These calculated values have been blurred a little, so none is exact

N on O's site next to Zn on Sn's site in rutile SnO2 [P42/mnm] was studied in approximate HSE (remark: N_O–Zn_Sn(+5) may not be converged; N_O(+4) may not be converged; the host may rearrange around N_O(+4)), where its binding energy (positive if they attract) (N_O(+4) + Zn_Sn(+1) → N_O–Zn_Sn(+5)) equals 4.84 eV.
A vacancy–sodium defect pair (V$_{\mathrm{Zn}}$–Na$_{\mathrm{Zn}}$) in zinc blende ZnS was studied in approximate HSE (remark: Na_Zn–v_Zn can rearrange into a lower defect), where its binding energy (positive if they attract) (Na_Zn(-1) + v_Zn(-2) → Na_Zn–v_Zn(-3)) equals -1.19 eV.
Within approximate HSE, Be on C's site next to interstitial C in C [Fd-3m] (remark: Be_C–C_i(0) has rearranged away from the named sites) is found to have a binding energy (positive if they attract) (between neutral defects) of 5.91 eV.
Within approximate HSE, a titanium–nitrogen defect pair (Ti$_{\mathrm{Hf}}$–N$_{\mathrm{O}}$) in ferroelectric orthorhombic HfO$_{2}$ is found to have a binding energy (positive if they attract) (N_O(+1) + Ti_Hf(0) → N_O–Ti_Hf(+1)) of 0.57 eV.